a Ti3Mo/amorphous Al2O3 gate stack was studied in ML-DFT (r2SCAN) (remark: a learned potential made the glass; this method failed a lab check), where its effective work function equals 3.72 eV. a crystalline IrRu/amorphous ZrO2 gate stack was studied in ML-DFT (r2SCAN) (remark: a learned potential made the glass; this method failed a lab check), where its effective work function equals 4.76 eV. Within ML-DFT (r2SCAN), a Cr3Zr/amorphous HfO2 gate stack, interfacial oxygen 2 nm⁻² (remark: a learned potential made the glass; this method failed a lab check) is found to have an effective work function of 3.75 eV. an AgZr/amorphous HfO2 gate stack was studied in ML-DFT (r2SCAN) (remark: a learned potential made the glass; this method failed a lab check), where its effective work function equals 3.58 eV.